amorphous La50S40Hf10 oxynitride with 10% N; ML-DFT-HSE06 (remark: a learned potential made the glass); estimated bandgap energy with band tails included 4.75 eV
glassy Al20.3Si17.1Sr2.4O46.3N13.8; ML-DFT-HSE06 (remark: a learned potential made the glass); estimated bandgap energy with band tails included 4.44 eV
glassy Ge-Te-As (32 at.% Te and 16 at.% As, balance Ge); ML-r²SCAN+D3 (remark: a learned potential made the glass); estimated band gap (tail states excluded) 1.05 eV
glassy S-As-Ge-Se (29 at.% As, 22 at.% Ge and 7 at.% Se, balance S); ML-r²SCAN+D3 (remark: a learned potential made the glass); estimated band gap (tail states excluded) 1.81 eV
glassy Si21.1Y9.8Sc8.2O44.5N16.5; ML-DFT-r2SCAN (remark: a learned potential made the glass); estimated bandgap energy with band tails included 3.45 eV
amorphous As26Ge11Te12Se51; ML-DFT-HSE06 (remark: a learned potential made the glass); estimated band gap (tail states excluded) 2.04 eV
glassy S-Ge-Sb (17 at.% Ge and 16 at.% Sb, balance S); ML-r²SCAN+D3 (remark: a learned potential made the glass); estimated band gap (tail states excluded) 2.19 eV
glassy As-Se-Te-Sb (33 at.% Se, 25 at.% Te and 7 at.% Sb, balance As); ML-DFT-HSE06 (remark: a learned potential made the glass); estimated band gap (tail states excluded) 1.69 eV
glassy Si32.7La4O46.8N16.4; ML-DFT-HSE06 (remark: a learned potential made the glass); estimated bandgap energy with band tails included 4.59 eV
glassy tantalum aluminum lanthanum oxide (Ta0.41Al0.37La0.22O1.91); ML-DFT-r2SCAN (remark: a learned potential made the glass); estimated bandgap energy with band tails included 4.01 eV
glassy aluminum silicon lanthanum oxide (Al0.48Si0.37La0.15O1.685); ML-DFT-HSE06 (remark: a learned potential made the glass); estimated bandgap energy with band tails included 5.57 eV
glassy germanium tantalum oxide (Ge0.59Ta0.41O2.205); ML-DFT-r2SCAN (remark: a learned potential made the glass); estimated bandgap energy with band tails included 3.86 eV
glassy As-Se-S-Si (32 at.% Se, 21 at.% S and 15 at.% Si, balance As); ML-DFT-HSE06 (remark: a learned potential made the glass); estimated band gap (tail states excluded) 2.54 eV
glassy Si33.7Al3.3O44.1N18.9; ML-DFT-HSE06 (remark: a learned potential made the glass); estimated bandgap energy with band tails included 4.85 eV
glassy Si13.8Ti12.4Ta8.3O50.5N15.1; ML-DFT-HSE06 (remark: a learned potential made the glass); estimated bandgap energy with band tails included 3.23 eV
glassy Mg22.9Si15.7Y3.8O53N4.6; ML-DFT-r2SCAN (remark: a learned potential made the glass); estimated bandgap energy with band tails included 3.67 eV
glassy Si30.6Sc7.7O39.5N22.2; ML-DFT-HSE06 (remark: a learned potential made the glass); estimated bandgap energy with band tails included 4.25 eV
glassy Se-As-Te-Ge (16 at.% As, 16 at.% Te and 8 at.% Ge, balance Se); ML-r²SCAN+D3 (remark: a learned potential made the glass); estimated band gap (tail states excluded) 1.47 eV
glassy Si22.7Y13.3Sc3.1O42.6N18.3; ML-DFT-HSE06 (remark: a learned potential made the glass); estimated bandgap energy with band tails included 4.47 eV
glassy Se-Ga-Ge-Sb (15 at.% Ga, 10 at.% Ge and 10 at.% Sb, balance Se); ML-DFT-HSE06 (remark: a learned potential made the glass); estimated band gap (tail states excluded) 2.17 eV
glassy titanium silicon lanthanum oxide (Ti0.44Si0.44La0.12O1.94); ML-DFT-r2SCAN (remark: a learned potential made the glass); estimated bandgap energy with band tails included 3.15 eV
glassy silicon scandium yttrium oxide (Si0.67Sc0.3Y0.03O1.835); ML-DFT-HSE06 (remark: a learned potential made the glass); estimated bandgap energy with band tails included 5.66 eV
glassy Se-As-Ge-Te (29 at.% As, 21 at.% Ge and 17 at.% Te, balance Se); ML-DFT-HSE06 (remark: a learned potential made the glass); estimated band gap (tail states excluded) 1.73 eV
glassy yttrium scandium silicon oxide (Y0.43Sc0.37Si0.2O1.6); ML-DFT-HSE06 (remark: a learned potential made the glass); estimated bandgap energy with band tails included 5.32 eV
amorphous Sb9Sn11Se80; ML-r²SCAN+D3 (remark: a learned potential made the glass); estimated band gap (tail states excluded) 1.23 eV
glassy Si24.1Mg7.9Sc5.9Al1.6O46.6N13.9; ML-DFT-r2SCAN (remark: a learned potential made the glass); estimated bandgap energy with band tails included 3.35 eV
glassy Si29Mg10.2O46.2N14.6; ML-DFT-HSE06 (remark: a learned potential made the glass); estimated bandgap energy with band tails included 4.54 eV
glassy S-As-Si-Se-Ga (28 at.% As, 18 at.% Si, 11 at.% Se and 9 at.% Ga, balance S); ML-DFT-HSE06 (remark: a learned potential made the glass); estimated band gap (tail states excluded) 2.41 eV
glassy S-As (22 at.% As, balance S); ML-r²SCAN+D3 (remark: a learned potential made the glass); estimated band gap (tail states excluded) 2.21 eV
glassy Te-Ge-Si-Se (15 at.% Ge, 9 at.% Si and 8 at.% Se, balance Te); ML-DFT-HSE06 (remark: a learned potential made the glass); estimated band gap (tail states excluded) 1.41 eV
glassy SnSe9; ML-DFT-HSE06 (remark: a learned potential made the glass); estimated band gap (tail states excluded) 2.01 eV
glassy silicon lanthanum aluminum oxide (Si0.64La0.24Al0.12O1.82); ML-DFT-HSE06 (remark: a learned potential made the glass); estimated bandgap energy with band tails included 5.76 eV